Estimates, from a fitted model

Columns: ML-estimated forbidden gap [electron volts]; ML-estimated bulk modulus [GPa]; ML-estimated melting point [kelvins]; ML-estimated enthalpy of formation [eV/atom]; ML-estimated polycrystalline Young's modulus [GPa]
Ag2HgGeSe4 | 0.95 47.0 986 -0.23 39
GeCl1.95F0.05 | 4.04 16.8 392 -0.92 21
CsScCdS3 | 2.78 33.1 1421 -1.60 49
KLi0.92Au0.08Se | 2.63 25.7 1071 -1.32 36
Lu6O13RbSe5Ta | 3.09 76 1701 -2.72 90
LiCa0.1Sr0.9P | 2.07 46.9 1514 -1.11 80
Imma La5Cu6.33S6.75Se0.25O4 | 2.12 86 1529 -1.98 100
GaAs0.93N0.07 | 1.18 77 1378 -0.38 110
Fm-3m Sn0.41Ca0.59Se | 1.26 47.3 1428 -1.44 67
Pbca Be2Ga2Se5 | 2.86 53 1287 -0.84 76
GaP0.44Sb0.56 | 1.32 73 1109 -0.34 100
Ag4OS | 1.09 66 1037 -0.19 38
I6Rb2S | 1.51 13.5 719 -0.68 16
Sr9Ta2Co6O23 | 1.36 132 1776 -2.53 160
Cu2CdGe0.8Sn0.2Se4 | 1.17 63 1044 -0.41 61
Hg3K2Se4 | 1.86 24.0 942 -0.67 30
CsGdZnS2.4Te0.6 | 3.07 31.1 1517 -1.67 44
Tb4GaSb0.97Lu0.03S9 | 2.23 67 1498 -1.75 80
CaTb0.1Gd1.9Ti3O10 | 3.48 182 1965 -3.54 240
Cl3Cu2Rb | 4.14 17.8 534 -1.23 22
O6RhSbSr2 | 2.15 163 2053 -2.28 160
Hg0.2Sr0.8Ca4S5 | 3.96 61 2176 -2.36 90
Al0.96In0.04As | 2.23 73 1794 -0.57 100
CuOScSe | 2.07 94 1644 -2.06 90